Estimated by a model fitted to DFT

At the ML-predicted r²SCAN+rVV10 level, Pm-3m K3OI(100) on Immm K2PtS2(011) shows a work of separation W$_{sep}$ of 0.44 J m⁻². At the ML-predicted r²SCAN+rVV10 level, CaSb$_{2}$O$_{6}$(11-20) with a MgAu(110) overlayer (remark: this method failed a lab check: work of separation) shows a work of separation W$_{sep}$ of 2.17 J m⁻². At the ML-predicted r²SCAN+rVV10 level, LaYO$_{3}$(001) with an Au(110) overlayer (remark: this method failed a lab check: work of separation) shows a work of separation W$_{sep}$ of 1.3 J m⁻². At the ML-predicted r²SCAN+rVV10 level, Pt$_{3}$Sn(111) on a WC-terminated W$_{2}$C(110) substrate (remark: this method has passed no lab check, and failed one on pairs that react) shows a work of separation W$_{sep}$ of 3.73 J m⁻². At the ML-predicted r²SCAN+rVV10 level, Zr$_{2}$InN(10-10) with a TmTl(110) overlayer shows a work of separation W$_{sep}$ of 1.6 J m⁻². At the ML-predicted r²SCAN+rVV10 level, NbIr$_{3}$(110) with a Ta$_{5}$B$_{6}$(010) overlayer shows a work of separation W$_{sep}$ of 6.05 J m⁻². At the ML-predicted r²SCAN+rVV10 level, ZrS(001) with a LaNi$_{2}$(110) overlayer shows a work of separation W$_{sep}$ of 1.57 J m⁻². At the ML-predicted r²SCAN+rVV10 level, WB(112) with a HfRu(110) overlayer shows a work of separation W$_{sep}$ of 4.53 J m⁻².